Learned estimates of DFT results for known or invented materials:

Hg$_{0.25}$Cd$_{0.5625}$Mg$_{0.1875}$Te/Cd$_{0.375}$Mg$_{0.625}$Te interface on CdTe(001) | ML-HSE06 + spin-orbit coupling (remark: this method failed a lab check) | valence-band edge of Hg$_{0.25}$Cd$_{0.5625}$Mg$_{0.1875}$Te above that of Cd$_{0.375}$Mg$_{0.625}$Te 0.41 eV
monoclinic BaPt(PO$_{4}$)$_{2}$ (#12) | ML-DFT-r2SCAN | ε(0) 9.3
hexagonal BaGaAsO (#186) | ML-DFT-r2SCAN | optical dielectric constant 7.37
K6SnSe4 (P63mc), (11-21) surface | ML-r2SCAN+rVV10 | γ$_{surf}$ 0.31 J m⁻²
amorphous Al62Hf22La16 oxide | ML-r2SCAN with HSE06's shift (remark: a learned potential made the glass; this method failed a lab check) | estimated E$_{Tauc}$ 5.99 eV
cubic K$_{2}$Sn$_{2}$Se$_{3}$ (#199) | ML-DFT-HSE06 | estimated bandgap energy 1.47 eV
rhombohedral CdAlPTe (#160), (11$\bar{2}$0) slab, from the bulk band edges | ML-DFT-HSE06 | ionization potential (IP) 5.28 eV
TaS$_{2}$(0001)/SiSe$_{2}$(010) stack | ML-r2SCAN+rVV10 with HSE06 band edges (remark: this method failed a lab check) | n-type SBH 2.09 eV
monoclinic YBiOTe$_{2}$ (#11) | ML-DFT-HSE06 | estimated bandgap energy 1.18 eV
orthorhombic BiCuPtS$_{3}$ (#19) | ML-DFT-r2SCAN | estimated bandgap energy 0.66 eV
crystalline Ti$_{3}$MoC$_{4}$–a-HfSiO$_{4}$ interface, with 2 interfacial O atoms per nm² | ML-DFT-r2SCAN (remark: a learned potential made the glass) | W$_{sep}$ (unrelaxed) 1.77 J m⁻²
tetragonal Sr$_{4}$As$_{2}$O (#139), (102) slab, from the bulk band edges | ML-r2SCAN+rVV10 | ionization potential (IP) 2.34 eV